Estimated by a model fitted to DFT

compound, symmetry, case, functional, remark, result
baddeleyite (O2Zr), -, Cd-Cr pair (Cd_Zr–Cr_i), ML-predicted HSE06, -, binding energy Eb for Cd_Zr^2- + Cr_i^2+ ⇌ (Cd_Zr–Cr_i)^0 (positive means attraction) 1.53 eV
bixbyite In2O3, -, S-Cu pair (S_O–Cu_i), ML-predicted HSE06, -, binding energy Eb for S_O^0 + Cu_i^+ ⇌ (S_O–Cu_i)^+ (positive means attraction) 0.41 eV
o-HfO2, Pca21, Sr-Co pair (Sr_Hf–Co_i), ML-estimated HSE06, shallow levels aren't counted, transition level ε(0/−) measured from the VBM 3.22 eV
bulk 2H-Se2W, -, "migration of the S interstitial, q = +1", estimated r2SCAN, -, migration barrier 0.97 eV
Si, -, Au-K pair (Au_Si–K_Si), ML-HSE06, -, binding energy Eb for Au_Si^- + K_Si^0 ⇌ (Au_Si–K_Si)^- (positive means attraction) 2.24 eV
α-quartz O2Si, -, "vacancy-assisted diffusion of substitutional I on O sites, q = +3", estimated r2SCAN, -, migration barrier 3.82 eV
ZrSiO4, I41/amd, "I migration by the interstitial mechanism, zircon-type, charge -1", surrogate r2SCAN, -, migration barrier 0.24 eV
c-AsB, -, In-Sc pair (In_B–Sc_B), surrogate HSE06, -, binding energy Eb for Fermi level at the valence band maximum (positive means attraction) -0.05 eV
TeZn, -, "migration of the As interstitial, q = 0", ML-r2SCAN, -, migration barrier 0.44 eV
zinc-blende CSi, -, Au-Ru pair (Au_C–Ru_Si), surrogate HSE06, shallow levels aren't counted, transition level ε(2+/+) measured down from the CBM 1.98 eV
InP, F-43m, "C migration by the vacancy mechanism, zinc-blende, on In's site, paired with a vacancy of In, charge -2", estimated r2SCAN, -, migration barrier 3.09 eV
OZn, -, As-H pair (As_O–H_i), ML-predicted HSE06, -, binding energy Eb for neutral pair from neutral constituents (positive means attraction) 2.01 eV
2H-S2W, -, Ag-Li pair (Ag_W–Li_i), surrogate HSE06, shallow levels aren't counted, transition level ε(0/−) measured down from the CBM 1.09 eV
h-BN, P63/mmc, C-Li pair (C_B–Li_i), ML-HSE06, -, binding energy Eb for neutral pair from neutral constituents (positive means attraction) 1.91 eV
Cu2O, Pn-3m, C-C pair (C_O–C_O), surrogate HSE06, shallow levels aren't counted, transition level ε(0/−) measured from the VBM 1.18 eV
CaF2, Fm-3m, "Pd migration by the interstitial mechanism, fluorite-type, charge +2", ML-estimated r2SCAN, -, migration barrier 2.09 eV